These calculated values have been blurred a little, so none is exact.

This section concerns a Ni3Se2(01-12) contact to AlF3(10-14) (remark: this method failed a lab check: a barrier's change between two metals on one substrate), whose p-type SBH in approximate r2SCAN+rVV10 with HSE06 band edges is 7.58 eV.
The short answer is that the approximate DFT-HSE06 binding energy of the complex (positive means attraction) for neutral defects for Ga on Si's site next to Ge on Si's site in alpha-quartz SiO2 (P3221) is about 0.6 eV.
For C on N's site next to a vacancy of B in BN (F-43m) (remark: C_N–v_B(+1) can rearrange into a lower defect; C_N–v_B can rearrange into a lower defect), we find the approximate PBE0 binding energy of the complex (positive means attraction) for C_N^• + V_B^× → (C_N–V_B)^• to be about 1.62 eV.
The approximate r2SCAN+rVV10 with HSE06 band edges number for the valence band offset ΔE_v (positive if lower in Nb2O5) of C2/c Y2SiO5(20-1) on C2/c Nb2O5(001) is about -0.13 eV.
With the approximate DFT-r2SCAN functional, the (+/0) defect level above the top of the valence band for a tungsten–zirconium defect pair (W_Hf–Zr_Hf) in monoclinic HfO2 (P21/c) works out to about 3.31 eV.
